Compound, Method, Remark, Estimated Tauc gap [eV]
amorphous 19.8Ga2O3–39.5ZrO2–27.5GeO2–13.2SiO2 (mol%), ML-r2SCAN with HSE06's shift, a learned potential made the glass; this method failed a lab check, 5.0
amorphous Nb92La8 oxynitride with 20% N, ML-r2SCAN with HSE06's shift, a learned potential made the glass; this method failed a lab check, 3.4
amorphous Te49C25Ge18Ta8 oxide, ML-r2SCAN with HSE06's shift, a learned potential made the glass; this method failed a lab check, 3.9
amorphous Ge9Ga5Se86, ML-r2SCAN with HSE06's shift, a learned potential made the glass; this method failed a lab check, 1.5
a-Al0.46B0.33Hf0.13Si0.08O0.705N0.6, ML-r2SCAN with HSE06's shift, a learned potential made the glass; this method failed a lab check, 4.4
amorphous 24.3Ta2O5–22.8La2O3–44.1SiO2–8.8ZrO2 (mol%), ML-r2SCAN with HSE06's shift, a learned potential made the glass; this method failed a lab check, 5.2
amorphous 50SiO2–19Nb2O5–31CaO (mol%), ML-r2SCAN with HSE06's shift, a learned potential made the glass; this method failed a lab check, 4.7
amorphous 62Sc2O3–38La2O3 (mol%), ML-r2SCAN with HSE06's shift, a learned potential made the glass; this method failed a lab check, 5.3